Estimates, from a fitted model

Columns: ML-estimated bulk modulus [GPa]; ML-estimated hardness [GPa]
Ho₃CoI₁₂ 14, 0.94
SiCl3 7.1, 0.80
FeI 22, 1.27
B₁₂Mo 240, 29.5
Ni(BF₄)₂ 25, 3.56
Ba3Cu2 (R-3) 15, 1.11
KMo₂O₈V 25, 4.73
ZrMoN₂ (Pnma) 280, 19.1
TbGd₃Cr₆Ge₁₅ 100, 5.4
ScBr₃ 15, 0.93
CoH₂SeO₅ 47, 2.64
Mo₀.₉₄W₀.₀₆S₂ 54, 5.8
K₂SnF₆ 26, 1.02
Pt₅CdAs (P4/mmm) 190, 2.75
Co0.95Mn0.05F3 25, 3.45
Bi₀.₃Zr₀.₇F₃.₅ 49, 3.39